These calculated values have been blurred a little, so none is exact

[approximate r2SCAN meta-GGA] rutile TiO2 (P4_2/mnm, no. 136), Va_O-mediated F_O diffusion, q=+3 (remark: The guest and the vacancy have formal charges of one sign, so they may repel, and be kept together only by the definition): migration barrier (in all three dimensions) = 0.73 eV